Q: What does ML-hybrid DFT (HSE06) give for KSrInTe3 (space group Cmcm)?
A: The predicted E_g is 1.46 eV.